Rough figures, taken from calculations and perturbed at random.

Approximate r²SCAN puts the binding energy of the complex (energy released on pairing) for As_Si^1+ + Sc_Si^1- -> (As_Si–Sc_Si)^0 for As on Si's site next to Sc on Si's site in 4H-SiC (P63mc) at 0.69 eV.
The approximate r2SCAN+rVV10 with HSE06 band edges value of the E_c(MoTeSe) - E_c(Mo0.25W0.75Se2) for MoTeSe on Mo0.25W0.75Se2 is -0.54 eV.
Method: approximate HSE06; property: binding energy of the complex (energy released on pairing) for neutral pair from neutral constituents; structure: the Y-vacancy pair (Y_La–V_O) in hexagonal lanthanum oxide; value: about 0.0 eV.
Modelling a Ga-site vacancy (V_Ga) in IGZO (InGaZnO4) (P2/m, an ordered alloy) (remark: the host may rearrange around v_Ga(0); v_Ga can rearrange into a lower defect) with approximate r²SCAN, one finds that the E(0/3-) - E_VBM is about 1.0 eV.
In the case of phosphorus incorporated interstitially in an amorphous Ti0.50Si0.50 film contacting Si (site 1 of sample 23, with 3 titanium and 3 silicon neighbors), the segregation energy relative to the bulk from approximate HSE06 + SOC is -1.35 eV.
Going by approximate PBE0, the E(0/2-) - E_VBM for interstitial H next to interstitial H in HfSiO4 (I41/amd) should be 5.7 eV.
Note that the approximate r²SCAN E(2+/1+) - E_VBM for F on O's site next to Mg on Hf's site in HfO2 (Pca21) (remark: the host may rearrange around F_O–Mg_Hf(+2); a lower state of F_O–Mg_Hf(+2) may be missing; the host may rearrange around F_O–Mg_Hf(+1)) is 0.0 eV.
Approximate r²SCAN ΔG_seg (bulk → GB) for bromine in molybdenum at 850 K: -1.34 eV.
Approximate HSE06 puts the E_m (3D) for As_i diffusion in zinc selenide (ZnSe) (F-43m, zinc-blende, +1 charge state) at 0.58 eV.
System: the Fe-Li pair (Fe_Ga–Li_Ga) in beta-gallium oxide; functional: approximate HSE06; binding energy of the complex (energy released on pairing) for Fe_Ga^0 + Li_Ga^1- -> (Fe_Ga–Li_Ga)^1-: about 0.41 eV.
Next is Zr in Ti at 550 K, where approximate r²SCAN puts the ΔG_seg (bulk → GB) at about -0.09 eV.
At the approximate PBE0 level, the E(2+/1+) - E_VBM for O on N's site next to interstitial N in wurtzite AlN (P63mc) (remark: O_N–N_i(+2) is lower with its parts further apart; the host may rearrange around O_N–N_i(+2); the host may rearrange around O_N–N_i(+1)) is 0.64 eV.
According to approximate r2SCAN+rVV10 with HSE06 band edges, the E_c(GeH) - E_c(In2Se3-tet) for 1L-GeH/1L-In2Se3-tet equals 0.9 eV.
If you need the E(5+/3+) - E_VBM for the B-C pair (B_Al–C_N) in 2H-aluminum nitride (remark: B_Al–C_N(+5) has rearranged away from the named sites; B_Al–C_N(+5) may not be converged; B_Al–C_N(+3) has rearranged away from the named sites), approximate HSE06 gives about 0.58 eV.
At the approximate HSE06 level, the E_CBM - E(3+/1+) for the S-Sn pair (S_O–Sn_Ga) in monoclinic gallium oxide is 2.85 eV.
Within the approximate r2SCAN+rVV10 with HSE06 band edges approximation, the E_v(Bi2Se3) - E_v(KH) for Bi2Se3(0001) (R-3m)/KH(110) (Fm-3m) takes the value -0.1 eV.
For Ag-vacancy-assisted migration of Ag-site Nb in silver (Ag) (Fm-3m, fcc), the diffusion activation energy Q expected from approximate r²SCAN is about 1.65 eV.
